Estimated by a model fitted to DFT

* CaSnO3(001) (orthorhombic perovskite structure) with a Fe(110) overlayer: surrogate r²SCAN+rVV10 (remark: this method failed a lab check: a work of adhesion's change between two substrates) ideal work of separation (W_sep) 2.4 J/m2
* LaRh2(111)/Al4CO4(110) interface: surrogate r²SCAN+rVV10 (remark: this method failed a lab check: work of separation) separation work 1.9 J/m2
* VTc(110)/Cu3Ge(001) interface: surrogate r²SCAN+rVV10 separation work 3.6 J/m2
* P4mm PbTiO3(100) on I41/amd Mg2NF(100): surrogate r²SCAN+rVV10 separation work 1.8 J/m2
* Fm-3m ScS(100) on F-43m SiC(110): surrogate r²SCAN+rVV10 (remark: this method failed a lab check: work of separation) separation work 1.8 J/m2
* NiAl(110)/CdAs2O6(10-10) interface: surrogate r²SCAN+rVV10 (remark: this method failed a lab check: work of separation) separation work 3 J/m2
* R-3m Ba2NF(10-14) on Fm-3m LiBr(100): surrogate r²SCAN+rVV10 separation work 0.4 J/m2
* P63/mmc Ti2GaC(0001) on Pnma GdAlO3(110): surrogate r²SCAN+rVV10 (remark: this method failed a lab check: work of separation) separation work 2.8 J/m2
* NbTe2(10-1)/SrO(100) interface: surrogate r²SCAN+rVV10 (remark: this method failed a lab check: work of separation) separation work 0.4 J/m2
* SrCuAs(10-10)/ZnRh2O4(100) interface: surrogate r²SCAN+rVV10 separation work 2.2 J/m2
* Ni3Sn4(100)/AgBr(100) interface: surrogate r²SCAN+rVV10 (remark: this method failed a lab check: work of separation) separation work 1.5 J/m2
* V2C(010)/SmRh(110) interface: surrogate r²SCAN+rVV10 separation work 3.5 J/m2
* LaInO3(010) (orthorhombic perovskite structure) with an Au(001) overlayer: surrogate r²SCAN+rVV10 (remark: this method failed a lab check: a work of adhesion's change between two substrates) ideal work of separation (W_sep) 1.6 J/m2
* KBr(100)/Ca3AsN(100) interface: surrogate r²SCAN+rVV10 separation work 0.3 J/m2
* P6422 TaSi2(10-10) on I4/mmm CaO2(001): surrogate r²SCAN+rVV10 (remark: this method failed a lab check: work of separation) separation work 5.1 J/m2
* Rb2TeCl6(110)/CaPtO3(110) interface: surrogate r²SCAN+rVV10 separation work 0.7 J/m2
* Ni(110)/Pt3Ge(211) interface: surrogate r²SCAN+rVV10 separation work 3.8 J/m2
* Fm-3m Co2MnGa(110) on P213 PdGa(110): surrogate r²SCAN+rVV10 separation work 3.3 J/m2
* Fm-3m Al(111) on P63/mmc Er(0001): surrogate r²SCAN+rVV10 separation work 2.7 J/m2
* Nb2GaC(0001)/trigonal GeO2(10-10) interface: surrogate r²SCAN+rVV10 (remark: this method failed a lab check: work of separation) separation work 3.8 J/m2
* Ta2AlC(0001)/Zr2Si(211) interface: surrogate r²SCAN+rVV10 separation work 4.5 J/m2
* Pm-3m SrTiO3(100) on I4/mmm Ba4Sb2O(001): surrogate r²SCAN+rVV10 separation work 1 J/m2
* Pd4Se(100)/Al6Ge5(10-11) interface: surrogate r²SCAN+rVV10 (remark: this method failed a lab check: work of separation) separation work 3.8 J/m2
* LaRu2(100)/Nb3Au(111) interface: surrogate r²SCAN+rVV10 separation work 4.2 J/m2